# Estimates from a network trained on simulations (not simulated directly)

With ML-r2SCAN meta-GGA, we obtain for WCo3Sn8 (space group P63/mmc) a ρ(300 K) of 42.7 μΩ-cm.
Calculations on TaW2Pd (space group P4/mmm) with ML-PBEsol + SOC yield a ρ(300 K) of 20.2 μΩ-cm.
Calculations on SiGeSb16 (space group I4/mmm) with ML-r2SCAN meta-GGA yield a ρ(300 K) of 21.6 μΩ-cm.
With ML-DFT (PBEsol), we obtain for orthorhombic Sc₅ZrRh₆ (space group Cmmm) a ρ(300 K) of 9.0 μΩ-cm.
Calculations on Hf2Ta2Co3C (space group P21/m) with ML-r2SCAN meta-GGA yield a ρ(300 K) of 101 μΩ-cm.
With ML-DFT (PBEsol), we obtain for monoclinic Nb₄MoRh (space group P2/m) a ρ(300 K) of 19.4 μΩ-cm.
Calculations on Hf3NbO3 (space group R3m) with ML-r2SCAN meta-GGA yield a ρ(300 K) of 64 μΩ-cm.
Calculations on tetragonal Ca₃HfSiN₂ (space group P4̄m2) with ML-r2SCAN meta-GGA yield a ρ(300 K) of 47 μΩ-cm.
With ML-PBEsol + SOC, we obtain for triclinic Co₄Ir₃ (space group P1̄) a ρ(300 K) of 31.9 μΩ-cm.
With ML-DFT (PBEsol), we obtain for cubic ScZn (space group Pm3̄m) a ρ(300 K) of 21.1 μΩ-cm.
Calculations on orthorhombic In₆B (space group Pmmn) with ML-DFT (PBEsol) yield a ρ(300 K) of 22.7 μΩ-cm.
Calculations on Zr5Si4 (space group I-42m) with ML-DFT (PBEsol) yield a ρ(300 K) of 83 μΩ-cm.
Calculations on monoclinic Sc₆Hf₄C₈Bi (space group P2₁/m) with ML-r2SCAN meta-GGA yield a ρ(300 K) of 31.2 μΩ-cm.
Calculations on Y4GaBiBN2 (space group I-4m2) with ML-r2SCAN meta-GGA yield a ρ(300 K) of 40.7 μΩ-cm.
Calculations on Mg2Al9Ga12Ag7 (space group P4/mmm) with ML-DFT (PBEsol) yield a ρ(300 K) of 13.8 μΩ-cm.
Calculations on cubic O₂TaSn (space group Fm3̄m) with ML-DFT (PBEsol) yield a ρ(300 K) of 15.8 μΩ-cm.
With ML-r2SCAN meta-GGA, we obtain for cubic SrBi₃ (space group Pm3̄m) a ρ(300 K) of 47 μΩ-cm.
Calculations on orthorhombic GaCo₅Ni₃B₄ (space group Immm) with ML-PBEsol + SOC yield a ρ(300 K) of 39.9 μΩ-cm.
Calculations on Nd8Cr4C9 (space group P6/mmm) with ML-DFT (PBEsol) yield a ρ(300 K) of 166 μΩ-cm.
With ML-r2SCAN meta-GGA, we obtain for Zr2SbP (space group P63/mmc) a ρ(300 K) of 28.9 μΩ-cm.
Calculations on tetragonal ScAu (space group P4/mmm) with ML-DFT (PBEsol) yield a ρ(300 K) of 22.0 μΩ-cm.
With ML-r2SCAN meta-GGA, we obtain for tetragonal ZrPd₂Si₂ (space group I4/mmm) a ρ(300 K) of 15.2 μΩ-cm.
With ML-r2SCAN meta-GGA, we obtain for tetragonal Y₃Ti₉Ga₂₅Rh₂ (space group I4/mmm) a ρ(300 K) of 52 μΩ-cm.
With ML-PBEsol + SOC, we obtain for orthorhombic Ta₆W₅Ge (space group Immm) a ρ(300 K) of 32.2 μΩ-cm.